# Learned estimates of DFT results for materials that may not exist (not simulated directly)

Li2MnFeS4O16 in C2/m
functional: ML-r2SCAN+U
effective mass of holes: 10.0 m_0

Sr2SnTe4 in Ama2
functional: ML-r2SCAN+rVV10
effective mass of holes: 0.91 m_0

BGeSe in R-3m
functional: ML-r2SCAN+rVV10
effective mass of holes: 0.33 m_0

BaYGa3O7 in C2/m
functional: ML-r²SCAN
effective mass of holes: 3.9 m_0